Estimates, from a fitted model

For each compound: ML-estimated formation enthalpy [eV/atom]; ML-estimated Young's modulus [GPa]; ML-estimated shear modulus [GPa]; ML-estimated bulk modulus [GPa]
Ni<sub>16</sub>S<sub>7</sub> | -0.36, 140, 54, 140
TbBrO | -3.27, 70, 28.5, 48
KBaF3 | -3.67, 49, 19.4, 40
Li<sub>1.77</sub>In<sub>0.23</sub> | -0.11, 18, 7.8, 17
InBr<sub>2</sub> | -0.94, 15, 5.7, 13
CsC<sub>2</sub>N<sub>3</sub> | -0.13, 16, 6.3, 18
TbNaSe<sub>2</sub> | -1.92, 63, 25.8, 41
CPb | 0.92, 120, 52, 90